Machine-learning estimates, not calculations

tetragonal MnGa(001) on hexagonal ZrTe(10-10) by estimated r2SCAN+rVV10 => W_sep 1.84 J/m2